Machine-learning estimates, not calculations

formula & theory & remark & ideal work of separation [J/m²] \\
\hline
Cr(110) [Im$\bar{3}$m]/MgPd(110) [Pm$\bar{3}$m] junction & ML-estimated r2SCAN+rVV10 & - & 3 \\
Mo(110) [Im$\bar{3}$m]/PtCoO$_{2}$(01$\bar{1}$2) [R$\bar{3}$m] junction & ML-estimated r2SCAN+rVV10 & - & 4 \\
C(0001) [P6$_{3}$/mmc]/NbFeSb(110) [F$\bar{4}$3m] junction & ML-estimated r2SCAN+rVV10 & this method failed a lab check: work of separation & 0.3 \\
Yb$_{3}$Si$_{5}$(10$\bar{1}$1) [P$\bar{6}$2m]/ZrTe$_{2}$(0001) [P$\bar{3}$m1] junction & ML-estimated r2SCAN+rVV10 & - & 1 \\
Hf$_{5}$Te$_{4}$(110) [I4/m]/TlBr(110) [Pm$\bar{3}$m] junction & ML-estimated r2SCAN+rVV10 & this method failed a lab check: work of separation & 0.6 \\
ZnTe(110) [F$\bar{4}$3m]/Li$_{2}$CN$_{2}$(101) [I4/mmm] junction & ML-estimated r2SCAN+rVV10 & - & 0.3 \\
Ce(111) bonded to C-terminated W$_{2}$C(110) & ML-estimated r2SCAN+rVV10 & this method has passed no lab check, and failed one on pairs that react & 4.1 \\
YPt$_{3}$(111) [Pm$\bar{3}$m]/Ba$_{2}$Nb$_{5}$O$_{9}$(001) [P4/mmm] junction & ML-estimated r2SCAN+rVV10 & - & 1.8 \\